# Estimates from a network trained on simulations (not first-principles results)

According to ML-r2SCAN+rVV10, a TiO2(101) (I41/amd)/AlInP2(100) (P-4m2) [zincblende (110)] junction (remark: this method failed a lab check) has a work of separation W_sep of 0.92 J/m2.
At the ML-r2SCAN+rVV10 level, a LaSF(001) (P4/nmm)/GaAs(110) (F-43m) junction (remark: this method failed a lab check) shows a work of separation W_sep of 0.54 J/m2.
According to ML-r2SCAN+rVV10, a Tc(10-10) (P63/mmc)/Ag4SiO4(110) (P42/n) junction (remark: this method failed a lab check) has a work of separation W_sep of 2.65 J/m2.
At the ML-r2SCAN+rVV10 level, a Sc2C(0001) (P-3m1)/Sr4As2O(101) (I4/mmm) junction (remark: this method failed a lab check) shows a work of separation W_sep of 1.12 J/m2.
At the ML-r2SCAN+rVV10 level, a Pt(100) (Fm-3m)/FeAl3Si2(100) (Pbcn) junction (remark: this method failed a lab check) shows a work of separation W_sep of 5.35 J/m2.
At the ML-r2SCAN+rVV10 level, a VNi3(112) (I4/mmm)/Nb4O5(100) (P42/nmc) junction (remark: this method failed a lab check) shows a work of separation W_sep of 3.83 J/m2.
According to ML-r2SCAN+rVV10, Fm-3m CaF2(111) on Cmcm Ta3N5(110) (remark: this method failed a lab check) has a work of separation W_sep of 0.92 J/m2.
At the ML-r2SCAN+rVV10 level, a Ga7Te10(01-12) (R32)/Cu2ZnSnS4(100) (I-4) junction (remark: this method failed a lab check) shows a work of separation W_sep of 0.74 J/m2.
At the ML-r2SCAN+rVV10 level, a SrZn2P2(0001) (P-3m1)/MgAl2C2(0001) (P-3m1) junction, lattice match 2 (remark: this method failed a lab check) shows a work of separation W_sep of 0.94 J/m2.
At the ML-r2SCAN+rVV10 level, Fm-3m KF(100) on I4/mmm Ba4As2O(001) (remark: this method failed a lab check) shows a work of separation W_sep of 0.39 J/m2.
According to ML-r2SCAN+rVV10, a TiN(100) (Fm-3m)/Ta3N5(001) (Cmcm) junction (remark: this method failed a lab check) has a work of separation W_sep of 1.91 J/m2.
At the ML-r2SCAN+rVV10 level, P3121 Te(10-10) on I-42d CuPN2(101) (remark: this method failed a lab check) shows a work of separation W_sep of 1.13 J/m2.